Estimates, from a fitted model

# ML-estimated band gap energy [electron-volts]; ML-estimated bulk modulus K [GPa]; ML-estimated enthalpy of formation ΔH_f [eV/atom]
Cd$_3$W$_2$H$_2$O$_{10}$ = 4.0 81 -1.73
Ge$_6$Rb$_5$Se$_{27}$Tl (space group P31c) = 1.9 16.9 -0.51
Na3BaMnN3 = 0.9 50.1 -0.49
GaAs$_{0.55}$P$_{0.45}$ (space group I-42d) = 2.0 80 -0.46
Sr$_3$Ir$_3$ClO$_8$ = 0.54 116 -1.86
Eu$_4$Ti(SeO)$_4$ = 0.8 90 -2.66
Ba5Pr8Zn4Se21 = 2.1 51 -1.95
Lu$_{0.9}$Nd$_{0.1}$VO$_4$ = 3.7 140 -3.15